Estimated by a model fitted to DFT

ML-estimated r2SCAN+rVV10 gives Al(111) in contact with Bi2O3(−101) (bismite type) (remark: this method failed a lab check: a work of adhesion's change between two substrates) an interfacial work of separation of 1.1 J/m^2.

ML-estimated r2SCAN+rVV10 gives Fd-3m LuRh2(100) on I4/mmm CaO2(001) (remark: this method failed a lab check: work of separation) an interfacial work of separation of 3.9 J/m^2.

ML-estimated r2SCAN+rVV10 predicts that the Li2Se(110) (Fm-3m)/KLuS2(10-14) (R-3m) interface has an interfacial work of separation of 0.7 J/m^2.

ML-estimated r2SCAN+rVV10 gives R32 Ni3S2(10-11) on Pnma ZrPtGe(100) an interfacial work of separation of 3.5 J/m^2.

ML-estimated r2SCAN+rVV10 predicts that the Ni3Sn4(100) (C2/m)/NbN(10-10) (P-6m2) interface has an interfacial work of separation of 2 J/m^2.

ML-estimated r2SCAN+rVV10 gives the SrRuO3(100) (Pnma)/CoSi(110) (P2_13) interface an interfacial work of separation of 2.2 J/m^2.

ML-estimated r2SCAN+rVV10 predicts that Zr(0001) in contact with Mo5Si3(101) (W5Si3 type) (remark: this method has passed no lab check, and failed one on pairs that react) has an interfacial work of separation of 4.4 J/m^2.

ML-estimated r2SCAN+rVV10 predicts that the Mo2B(001) (I4/mcm)/PtS(101) (P4_2/mmc) interface (remark: this method failed a lab check: work of separation) has an interfacial work of separation of 3.4 J/m^2.